Machine-learning estimates, not calculations

{"formula": "tetragonal Mo3B2(110) on top of hexagonal Co(10-10)", "xc": "ML-estimated r2SCAN+rVV10", "work of separation [J/m²]": 5.28}
{"formula": "trigonal Ta2C(0001) on top of orthorhombic Ni3B(010)", "xc": "ML-estimated r2SCAN+rVV10", "work of separation [J/m²]": 5.89}